Machine-learning estimates for known or invented materials (not simulated directly).

[ML-DFT-r2SCAN] monoclinic MoP2 (No. 12): ρ0λ along the best axis = 19.2 ×10⁻¹⁶ Ω m²
[ML-DFT-r2SCAN] TiVIr2Pt2N4 (Cmm2): ρ0λ along the best axis = 11.1 ×10⁻¹⁶ Ω m²
[ML-DFT-r2SCAN] rhombohedral Sr3LaAl8 (No. 160): ρ0λ along the best axis = 16.7 ×10⁻¹⁶ Ω m²
[ML-DFT-r2SCAN] tetragonal ScHf2Te9 (No. 82): ρ0λ along the best axis = 29.6 ×10⁻¹⁶ Ω m²
[ML-DFT-r2SCAN] Ti2Ni2Ir2MnAl (P-4m2): ρ0λ along the best axis = 17.9 ×10⁻¹⁶ Ω m²
[ML-DFT-r2SCAN] La6PtAg2 (Amm2): ρ0λ along the best axis = 22.9 ×10⁻¹⁶ Ω m²
[ML-DFT-r2SCAN] tetragonal Sr9Nb5Cu3Pt (No. 99): ρ0λ along the best axis = 29.1 ×10⁻¹⁶ Ω m²
[ML-DFT-r2SCAN] orthorhombic Er3Ir4Co4 (No. 71): ρ0λ along the best axis = 16.0 ×10⁻¹⁶ Ω m²
[ML-DFT-r2SCAN] rhombohedral UNiZnAl (No. 160): ρ0λ along the best axis = 26.1 ×10⁻¹⁶ Ω m²
[ML-DFT-r2SCAN] hexagonal Mn4GeC2Se (No. 187): ρ0λ along the best axis = 23.5 ×10⁻¹⁶ Ω m²
[ML-DFT-r2SCAN] rhombohedral La6NiAu2Pt (No. 146): ρ0λ along the best axis = 29.3 ×10⁻¹⁶ Ω m²
[ML-DFT-r2SCAN] monoclinic La3Fe12Co2Ge3 (No. 6): ρ0λ along the best axis = 22.4 ×10⁻¹⁶ Ω m²
[ML-DFT-r2SCAN] orthorhombic Cr3CoB3 (No. 63): ρ0λ along the best axis = 16.9 ×10⁻¹⁶ Ω m²
[ML-DFT-r2SCAN] hexagonal Ti5Sn3S (No. 193): ρ0λ along the best axis = 18.3 ×10⁻¹⁶ Ω m²
[ML-DFT-r2SCAN] rhombohedral BaCa2Mg9 (No. 166): ρ0λ along the best axis = 17.0 ×10⁻¹⁶ Ω m²
[ML-DFT-r2SCAN] monoclinic IrAg2In8 (No. 12): ρ0λ along the best axis = 13.9 ×10⁻¹⁶ Ω m²
[ML-DFT-r2SCAN] tetragonal Ni2RhZnC (No. 123): ρ0λ along the best axis = 10.8 ×10⁻¹⁶ Ω m²
[ML-DFT-r2SCAN] tetragonal Y2V3Sb3PPt (No. 99): ρ0λ along the best axis = 25.7 ×10⁻¹⁶ Ω m²
[ML-DFT-r2SCAN] Yb5ZnIn4 (P4/mmm): ρ0λ along the best axis = 14.1 ×10⁻¹⁶ Ω m²
[ML-DFT-r2SCAN] tetragonal TaNbV2Zn4 (No. 123): ρ0λ along the best axis = 16.2 ×10⁻¹⁶ Ω m²
[ML-DFT-r2SCAN] tetragonal Sr2Pd4AuP3 (No. 115): ρ0λ along the best axis = 12.5 ×10⁻¹⁶ Ω m²
[ML-r²SCAN+rVV10] rhombohedral Cs2La2S3 (No. 160): ρ0λ along the best axis = 41.2 ×10⁻¹⁶ Ω m²
[ML-DFT-r2SCAN] LaSc2CuAg2Pt4 (P-6m2): ρ0λ along the best axis = 16.4 ×10⁻¹⁶ Ω m²
[ML-DFT-r2SCAN] tetragonal ScHfFeCr (No. 99): ρ0λ along the best axis = 12.6 ×10⁻¹⁶ Ω m²
[ML-DFT-r2SCAN] hexagonal LaFeNi4 (No. 187): ρ0λ along the best axis = 12.0 ×10⁻¹⁶ Ω m²
[ML-DFT-r2SCAN] orthorhombic La2Cu4AgGa3 (No. 53): ρ0λ along the best axis = 12.3 ×10⁻¹⁶ Ω m²
[ML-DFT-r2SCAN] orthorhombic PdMoRu6 (No. 58): ρ0λ along the best axis = 6.13 ×10⁻¹⁶ Ω m²
[ML-DFT-r2SCAN] rhombohedral Sc9Pt10 (No. 166): ρ0λ along the best axis = 13.8 ×10⁻¹⁶ Ω m²
[ML-DFT-r2SCAN] tetragonal MoNi9Ge2 (No. 123): ρ0λ along the best axis = 13.5 ×10⁻¹⁶ Ω m²
[ML-DFT-r2SCAN] tetragonal Zr4BaRh3 (No. 139): ρ0λ along the best axis = 14.3 ×10⁻¹⁶ Ω m²
[ML-DFT-r2SCAN] tetragonal CrPdNi2 (No. 123): ρ0λ along the best axis = 7.2 ×10⁻¹⁶ Ω m²
[ML-DFT-r2SCAN] monoclinic Ni7Ge3 (No. 12): ρ0λ along the best axis = 10.8 ×10⁻¹⁶ Ω m²